## CuAl (001)/cubic LaAlO3 (110) interface, lattice match 3
ML-r2SCAN+rVV10 results
minimum atom–atom distance between film and substrate: 1.80 Å

## Pnma CaTiO3(100) on Fm-3m TiC(100)
ML-r2SCAN+rVV10 results
minimum atom–atom distance between film and substrate: 1.90 Å

## Hf (0001)/Ga4GeO8 (20-1) interface
ML-r2SCAN+rVV10 results
minimum atom–atom distance between film and substrate: 2.06 Å

## ZnGa2O4 (100)/Au (111) interface
ML-r2SCAN+rVV10 results
minimum atom–atom distance between film and substrate: 2.21 Å

## P63/mmc AuSn(10-11) on Im-3 IrAs3(110)
ML-r2SCAN+rVV10 results
minimum atom–atom distance between film and substrate: 2.50 Å

## Ca (110)/TaN (10-11) (P-62m) interface
ML-r2SCAN+rVV10 results
minimum atom–atom distance between film and substrate: 2.32 Å

## AuI (001)/CdZnTe2 (100) [zincblende (110)] interface
ML-r2SCAN+rVV10 results
minimum atom–atom distance between film and substrate: 3.68 Å

## Cu (111)/CdO (100) interface
ML-r2SCAN+rVV10 results
minimum atom–atom distance between film and substrate: 2.12 Å

## ZnRh2O4 (110)/LaCuO3 (11-20) interface, lattice match 2
ML-r2SCAN+rVV10 results
minimum atom–atom distance between film and substrate: 1.90 Å

## Au (111)/hexagonal CdSe (11-20) interface, lattice match 2
ML-r2SCAN+rVV10 results
minimum atom–atom distance between film and substrate: 2.61 Å

## NbFeSb (110)/La2O2S (0001) interface
ML-r2SCAN+rVV10 results
minimum atom–atom distance between film and substrate: 1.94 Å

## Ca2V2O7 (001)/WO3 (001) interface
ML-r2SCAN+rVV10 results
minimum atom–atom distance between film and substrate: 2.16 Å

## trigonal La2O3 (01-11)/BaPd (010) interface, lattice match 2
ML-r2SCAN+rVV10 results
minimum atom–atom distance between film and substrate: 2.65 Å

## CoSi2 (111)/Lu2Sn2O7 (110) interface
ML-r2SCAN+rVV10 results
minimum atom–atom distance between film and substrate: 1.68 Å

## ScPt3 (100)/HgF2 (110) interface, lattice match 2
ML-r2SCAN+rVV10 results
minimum atom–atom distance between film and substrate: 1.99 Å

## TiRe (111)/SrHg (110) interface
ML-r2SCAN+rVV10 results
minimum atom–atom distance between film and substrate: 2.74 Å